# Predictions of a model fitted to DFT for materials that may not exist (not simulated directly)

We ran ML-r²SCAN on largely disordered Y3Hf/Al2O3 (remark: a learned potential made the glass) and found that its unrelaxed work of separation is 4.55 J/m².
When Sr4In2O7 [P21/c] is calculated with ML-r2SCANh, the static permittivity is 15.6.
We ran ML-r²SCAN on Ta5Sb4/β-Ga2O3(001) and found that its interface energy is 0.09 J/m².
When amorphous Si61Y20Al19 oxide is calculated with ML-r²SCAN (remark: a learned potential made the glass), the predicted gap with tail states is 4.70 eV.